Estimated by a model fitted to DFT

We ran ML-estimated r²SCAN+rVV10 on rhombohedral CuRhO₂(011̄2) grown on tetragonal SnO₂(100) and found that its work of separation is 1.2 J/m².
When δ-Ni₂Si(001) grown on hcp Lu(101̄1) is calculated with ML-estimated r²SCAN+rVV10, the work of separation is 4.1 J/m².
When fcc Pt(100) grown on cubic NiMnSb(100) is calculated with ML-estimated r²SCAN+rVV10, the work of separation is 4.4 J/m².
We ran ML-estimated r²SCAN+rVV10 on rhombohedral ZnSnF₆(011̄2) grown on antifluorite K₂Te(111) and found that its work of separation is 0.4 J/m².
We ran ML-estimated r²SCAN+rVV10 on trigonal La₂O₂S(011̄1) grown on trigonal BaMg₂Sb₂(101̄1) and found that its work of separation is 0.7 J/m².
When Fm-3m Ir(110) on P6/mmm HfB2(0001) is calculated with ML-estimated r²SCAN+rVV10, the work of separation is 6.8 J/m².
When tetragonal InBi(102) grown on orthorhombic Rb₂PtS₂(011) is calculated with ML-estimated r²SCAN+rVV10 (remark: this method failed a lab check: work of separation), the work of separation is 0.3 J/m².
We ran ML-estimated r²SCAN+rVV10 on cubic LaPd₃(100) grown on cubic BN(100) (remark: this method failed a lab check: work of separation) and found that its work of separation is 2.4 J/m².
We ran ML-estimated r²SCAN+rVV10 on cubic RbCaF₃(100) grown on hexagonal BeO(101̄0) and found that its work of separation is 1.3 J/m².
We ran ML-estimated r²SCAN+rVV10 on tetragonal Ti₂N(111) grown on WC-type MoP(0001) and found that its work of separation is 5 J/m².
We ran ML-estimated r²SCAN+rVV10 on L12 NbRh₃(100) grown on loellingite FeAs₂(101) (remark: this method failed a lab check: work of separation) and found that its work of separation is 3.7 J/m².
When hexagonal Tm(0001) grown on cubic SrPd₂(111) is calculated with ML-estimated r²SCAN+rVV10, the work of separation is 2.5 J/m².